Output of a DFT surrogate for possibly hypothetical materials (not simulated directly)

We ran ML-r2SCAN+U+rVV10 on Mg2CrBr6 (C2/m) and found that its electron effective mass is 5 electron masses.
When Ca$_{x}$Pb$_{1-x}$SnO$_{3}$ (x = 0.5)/LaGa$_{x}$Sc$_{1-x}$O$_{3}$ (x = 0.25) on KNbO$_{3}$(001) is calculated with an ML model of a dielectric-dependent hybrid + SOC (remark: this method failed a lab check), the electron barrier from the first layer into the second is 2.3 eV.
We ran ML-r2SCAN on K2AgGaAs2 (Ibam) (at 300 K) and found that its isotopically pure lattice thermal conductivity is 1.0 W/(m K).
When Cmce CoGe2(110) on Fm-3m TiN(100) is calculated with ML-r2SCAN+rVV10 (remark: this method failed a lab check), the work of separation is 1.7 J/m².